Surrogate-model predictions

cubic InP [F-43m], H interstitial beside Ga substituting for P | surrogate HSE06 (remark: shallow levels aren't counted) | ε(+1/0) measured down from the conduction band edge: 0.8 eV
monoclinic HfO2, Te in place of one O atom paired with W replacing a Hf atom | estimated HSE06 (remark: shallow levels aren't counted) | transition level below conduction band (+1/0): 2.29 eV